Surrogate-model predictions

{"formula": "gallium mononitride", "case": "Si replacing Ga next to the Ga vacancy (Si_Ga–V_Ga)", "xc": "ML-HSE06", "remark": "shallow levels aren't counted", "(1-/2-) level's depth below the conduction band minimum [eV]": 1.32}
{"formula": "monoclinic hafnium zirconate", "sg": "Pc, monoclinic", "case": "Sr replacing Hf next to an O interstitial (Sr_Hf–O_i), ordered mixed crystal", "xc": "ML-estimated HSE06", "remark": "shallow levels aren't counted", "(0/2-) level's depth below the conduction band minimum [eV]": 3.97}
{"formula": "baddeleyite (zirconium(IV) oxide)", "case": "N replacing O next to S replacing O (N_O–S_O)", "xc": "ML-HSE06", "remark": "shallow levels aren't counted", "(3+/1+) level's depth below the conduction band minimum [eV]": 3.35}
{"formula": "ferroelectric orthorhombic hafnium(IV) oxide", "case": "As replacing Hf next to F replacing O (As_Hf–F_O)", "xc": "estimated HSE06", "remark": "shallow levels aren't counted", "(5-/6-) level's depth below the conduction band minimum [eV]": 0.16}